Estimates, from a fitted model

ML-estimated average volume per atom [Å³ per atom]:
PTePt: 20.3
CuTaTe2: 23.3
Li0.9Zn0.1Ga0.11Ge1.89N3: 11.35
Be2CuB3O7: 8.09
BO<sub>3</sub>F<sub>2</sub>: 12.74
Na<sub>5</sub>CrAs<sub>2</sub>H<sub>2</sub>O<sub>8</sub>: 12.88
PrRe2Ge2 (space group I4/mmm): 18.46
Na<sub>2</sub>PtN<sub>3</sub>: 13.48